Estimated by a model fitted to DFT

- monoclinic Ga2O3, nearest-neighbor pair of interstitial beryllium and a missing gallium atom: ML-estimated HSE06 energy gain upon v_Ga(-1) + Be_i(+2) → v_Ga–Be_i(+1) 2.66 eV
- α-quartz SiO2, Sb_Si-Fe_i complex: ML-predicted HSE06 neutral binding energy 1.71 eV
- HfSiO4 in I41/amd, B_Si-Fe_i pair: ML-estimated HSE06 binding energy (positive if they attract) (B_Si(-1) + Fe_i(+2) → B_Si–Fe_i(+1)) 2.1 eV
- wurtzite GaN in P63mc, C at a site normally held by N with Ca substituting for Ga as its nearest neighbour: surrogate HSE06 binding energy associated with C_N(+3) + Ca_Ga(+1) → C_N–Ca_Ga(+4) 3.26 eV
- zinc-blende AlAs, vacancy on the Al site next to the Al vacancy: ML-estimated HSE06 Fermi-level-dependent binding energy at mid-gap 0.66 eV
- bulk 2H-WS2, substitutional fluorine on the sulfur sublattice paired with titanium substituting for tungsten: surrogate HSE06 binding energy (positive if they attract) (Fermi level at the conduction band's bottom) 0.85 eV
- monoclinic ZrO2, F_O-In_Zr complex: ML-HSE06 binding energy (positive if they attract) (F_O(0) + In_Zr(-1) + e⁻ → F_O–In_Zr(-2)) 0.75 eV
- monoclinic HfO2 in P21/c, interstitial Be atom in the first coordination shell of F on the O sublattice: surrogate HSE06 binding energy of the complex formed via F_O(+1) + Be_i(-2) → F_O–Be_i(-1) 1.03 eV
- 4H-SiC, B on C's site next to interstitial F: ML-HSE06 energy released by the reaction B_C(0) + F_i(+1) → B_C–F_i(+1) 2.17 eV
- alpha-Ge, N_Ge-K_i complex: ML-predicted HSE06 binding energy (positive if they attract) (between neutral defects) 1.39 eV
- InGaZnO4 in P2/m, Fe_Zn-N_O pair, an ordered alloy: ML-HSE06 binding energy (positive if they attract) (Fermi level at the valence band's top) -1.56 eV
- 2H-MoS2 in P63/mmc, Cl substituting for S and Ba on the Mo sublattice on neighbouring sites: estimated HSE06 complex binding energy with E_F at the conduction band's bottom 0.94 eV
- w-AlN, single La atom replacing Al paired with In on the Al sublattice at nearest-neighbour distance: ML-estimated HSE06 equilibrium binding energy at the conduction band's bottom -0.07 eV
- zinc-blende InP, La substituting for In in the first coordination shell of a single Co interstitial: surrogate HSE06 binding energy (positive if they attract) (between neutral defects) 0.15 eV
- c-BAs, Br on As's site next to interstitial Cl: ML-HSE06 binding energy (positive if they attract) (Fermi level at the valence band's top) -0.28 eV
- β-Si3N4 in P63/m, Ga on N's site next to O on N's site: ML-estimated HSE06 binding energy of the +1 complex 0.51 eV
- diamond, Si at a site normally held by C directly beside the Be_i defect: ML-predicted HSE06 pair binding energy for a Fermi level at mid-gap -0.11 eV
- theta-Al2O3 in C2/m, complex of Ga at an O site and interstitial Li: ML-HSE06 reaction energy gain for Ga_O(-1) + Li_i(-1) → Ga_O–Li_i(-2) 0.91 eV
- In0.5Ga0.5As, with In and Ga in alternate (001) planes (the real alloy is mostly random), K_In-Y_Ga pair: ML-predicted HSE06 binding energy (positive if they attract) (K_In(-1) + Y_Ga(0) → K_In–Y_Ga(-1)) -0.04 eV
- wurtzite BeO in P63mc, complex of C substituting for O and Cd at a Be site: estimated HSE06 binding energy with the Fermi level at mid-gap 1.06 eV
- rutile SnO2 in P42/mnm, Sn_O substitutional defect and Nb on the Sn sublattice on neighbouring sites: ML-estimated HSE06 binding energy (attraction positive) for Nb_Sn(+1) + Sn_O(+6) → Nb_Sn–Sn_O(+7) -1.07 eV
- zinc-blende GaAs in F-43m, V_As defect with substitutional Br on the As site as its nearest neighbour: surrogate HSE06 binding energy when E_F lies at the conduction band's bottom 0.8 eV
- silicon, nearest-neighbor pair of a Pd_Si substitution and As in place of one Si atom: estimated HSE06 binding energy at E_F = mid-gap 0.49 eV
- rhombohedral LaAlO3 in R-3c, Ca on La's site next to interstitial vanadium (V, which isn't a vacancy): ML-estimated HSE06 binding energy E_b for (Ca_La-vanadiumᵢ)[2+] formed from Ca_La[-] + vanadiumᵢ[3+] (positive means attraction) 0.97 eV
- zinc-blende SiGe in F-43m, F interstitial with an extra Na atom between lattice sites as its nearest neighbour, an ordered alloy: ML-HSE06 charge-neutral pair binding energy 1.66 eV
- hexagonal La2O3, Na_La-Cu_i complex: ML-estimated HSE06 charge-neutral pair binding energy 5.85 eV
- alpha-quartz GeO2 in P3121, N on O's site next to W on Ge's site: ML-predicted HSE06 binding energy evaluated at the conduction band's bottom 0.62 eV
- zincite (ZnO), first-neighbour pair formed by a single Na atom replacing Zn and the Na_Zn substitutional defect: ML-estimated HSE06 binding energy (positive if they attract) (Fermi level at the conduction band's bottom) -0.56 eV
- bixbyite In2O3 in Ia-3, substitutional Sn on the In site in the first coordination shell of Si occupying one O site: ML-HSE06 binding energy (positive if they attract) (Si_O(-1) + Sn_In(+1) → Si_O–Sn_In(0)) 0.85 eV
- HfZrO4 in Pc, interstitial Fe immediately neighbouring Mn substituting for Zr, an ordered alloy: ML-estimated HSE06 binding energy of the neutral pair 2.94 eV